Machine-learning estimates, not calculations

| Formula | Space group | System | Method | Remark | Result |
|---|---|---|---|---|---|
| Cu2O | #224 | complex of a substitutional chlorine impurity at the oxygen site and a substitutional tin impurity at the copper site | ML-predicted HSE06 | - | binding energy for n-type limit, E_F = E_c (positive = bound) 0.22 eV |
| zinc blende AlAs | - | complex of a substitutional silicon impurity at the aluminum site and interstitial lithium | ML-HSE06 | - | binding energy for Si_Al• + Li_i• + 2 e⁻ ⇌ (Si_Al–Li_i)× (positive = bound) 0.09 eV |
| ordered Hf0.5Zr0.5O2 | #7 | complex of a substitutional rhenium impurity at the hafnium site and a substitutional silicon impurity at the hafnium site, ordered alloy | ML-estimated HSE06 | shallow levels aren't counted | triple donor level (+3/+2) above E_v 2.61 eV |
| monoclinic HfO2 | P21/c | Mo on Hf's site next to interstitial Cr | ML-estimated HSE06 | shallow levels aren't counted | transition level (+5/+4) below E_c 4.08 eV |